# Machine-learning estimates for materials that may not exist (not simulated directly)

According to ML-r2SCAN+U, trigonal BaCoAsO6 in P312, trigonal (remark: without LO-TO splitting) has a top zone-centre optical mode of 708 cm^-1.

According to ML-DFT (r2SCAN), ZnHPTeO6 in P21 (remark: without LO-TO splitting) has a top zone-centre optical mode of 3109 cm^-1.

According to ML-HSE06 + SOC, Zn0.375Cd0.625Se/In0.5Al0.5P on InP(110) (remark: this method failed a lab check) has a conduction-band offset (In0.5Al0.5P minus Zn0.375Cd0.625Se) of 0.52 eV.

At the ML-r2SCAN with HSE06 band edges level, a phosphorus vacancy defect in monoclinic Sr2Ca3P4 in P21/c, monoclinic (in the growth that favours it most) (remark: further charges may be stable) shows a formation energy (EF = Eg/2) of 0.55 eV.